Machine-learning estimates, not calculations

Compound  Symmetry  Case  Method  Remark  Result
hexagonal GaN  -  one Be atom in an interstitial position with Ga at an interstitial site as its nearest neighbour  estimated HSE06  -  binding energy of the pair in charge state +2 0.09 eV
YOF  No. 166  vanadium interstitial migration, rhombohedral, q = 0  surrogate r²SCAN  -  migration barrier 1.87 eV
Y3Al5O12  Ia-3d  interstitial Ru atoms with charge +4, garnet  estimated HSE06  -  kinetic barrier to long-range diffusion 1.49 eV
wurtzite AlN  -  complex of Mn on the Al site and P replacing a N atom  estimated HSE06  -  binding energy (positive if they attract) (between neutral defects) 0.84 eV
monoclinic HfO2  -  first-neighbour pair formed by W on the Hf sublattice and a single Ti atom replacing Hf  surrogate HSE06  -  binding energy (positive if they attract) (Ti_Hf(0) + W_Hf(0) → Ti_Hf–W_Hf(0)) 0.12 eV
monoclinic Ga2O3  -  extra Li atom between lattice sites in the first coordination shell of As on the O sublattice  ML-HSE06  shallow levels aren't counted  CBM-referenced depth of ε(+1/0) 2 eV
4H-SiC  P63mc  substitutional N on the Si site immediately neighbouring P on the C sublattice  ML-estimated HSE06  -  binding energy (positive if they attract) (Fermi level at mid-gap) 0.9 eV
Si  -  Mn interstitial carrying total charge +2, diamond-cubic  ML-r2SCAN  -  migration enthalpy 0.76 eV
alpha-BeO  -  Cd_Be substitutional defect paired with C at an interstitial site at nearest-neighbour distance  ML-predicted HSE06  -  binding energy associated with Cd_Be(-2) + C_i(-2) → Cd_Be–C_i(-4) -0.07 eV
α-quartz SiO2  -  Ba_Si substitution beside Al in place of one Si atom  estimated HSE06  shallow levels aren't counted  +1/0 level below the conduction band minimum 6.32 eV
theta-Al2O3  C2/m  nearest-neighbor pair of a Li_i interstitial and a Zr_Al substitution  estimated HSE06  shallow levels aren't counted  transition level above valence band (+1/0) 4.97 eV
cubic diamond (C)  -  nearest-neighbour pair of K at an interstitial site and P substituting for C  surrogate HSE06  -  complex binding energy for total charge 0 1.08 eV
monoclinic ZrO2  -  N on O's site next to P on Zr's site  ML-HSE06  -  binding energy (positive if they attract) (N_O(+3) + P_Zr(+1) → N_O–P_Zr(+4)) 1.78 eV
GaP  F-43m  vacancy-mediated Sr diffusion, zinc-blende, on Ga's site, paired with a vacancy of Ga, charge -4  estimated r2SCAN  -  activation energy for migration 2.4 eV
zinc-blende GaAs  -  Si_Ga substitution beside a Ca atom occupying a Ga site  ML-predicted HSE06  -  neutral binding energy 1.73 eV
sinoite (Si2N2O)  -  I on O's site next to In on Si's site  ML-predicted HSE06  -  binding energy in the neutral charge state 5.64 eV